{"formula": "SrLaIn intermetallic", "sg": "No. 194", "xc": "ML-r²SCAN", "Drude plasma energy ħΩ_p [eV]": 0.9}
{"formula": "magnesium tantalum niobium silicide Mg₃TaNb₄Si₄", "sg": "No. 6", "xc": "ML-r²SCAN", "Drude plasma energy ħΩ_p [eV]": 2.6}
{"formula": "Zr₅Fe₄Cu intermetallic", "sg": "No. 123", "xc": "ML-r²SCAN", "Drude plasma energy ħΩ_p [eV]": 3.5}
{"formula": "Sr₄CaLa₃Sn₈ intermetallic", "sg": "No. 2", "xc": "ML-r²SCAN", "Drude plasma energy ħΩ_p [eV]": 1.8}
{"formula": "TaNbPtSe₂S₄", "sg": "No. 143", "xc": "ML-r2SCAN+rVV10", "Drude plasma energy ħΩ_p [eV]": 1.7}
{"formula": "CsKBaYPt4Au4", "sg": "R3m", "xc": "ML-r²SCAN", "Drude plasma energy ħΩ_p [eV]": 3.3}
{"formula": "Y5Sc2Zn4Ni6Sn13", "sg": "I4/mmm", "xc": "ML-r²SCAN", "Drude plasma energy ħΩ_p [eV]": 2.9}
{"formula": "Ti2FeIr", "sg": "Fm-3m", "xc": "ML-r²SCAN", "Drude plasma energy ħΩ_p [eV]": 4.1}
{"formula": "TiVCu₄Zn₂ intermetallic", "sg": "No. 123", "xc": "ML-r²SCAN", "Drude plasma energy ħΩ_p [eV]": 2.8}
{"formula": "Sr₄Pd₃Au intermetallic", "sg": "No. 25", "xc": "ML-r²SCAN", "Drude plasma energy ħΩ_p [eV]": 3.3}
{"formula": "Ca₁₀Si₉Ge₅Sb₆Ir₈Pt₁₂", "sg": "No. 115", "xc": "ML-r²SCAN", "Drude plasma energy ħΩ_p [eV]": 3.4}
{"formula": "Ba₂Mg₅Al₃ intermetallic", "sg": "No. 72", "xc": "ML-r²SCAN", "Drude plasma energy ħΩ_p [eV]": 2.9}
{"formula": "La2YPd2PbS5", "sg": "I-4m2", "xc": "ML-r²SCAN", "Drude plasma energy ħΩ_p [eV]": 2.7}
{"formula": "LaIn₃Sn₃Ir₄ intermetallic", "sg": "No. 121", "xc": "ML-r²SCAN", "Drude plasma energy ħΩ_p [eV]": 1.5}
{"formula": "La2MoSn8", "sg": "P4/mmm", "xc": "ML-r²SCAN", "Drude plasma energy ħΩ_p [eV]": 3.2}
{"formula": "lanthanum nickel carbide La₂Ni₃C", "sg": "No. 69", "xc": "ML-r²SCAN", "Drude plasma energy ħΩ_p [eV]": 2.6}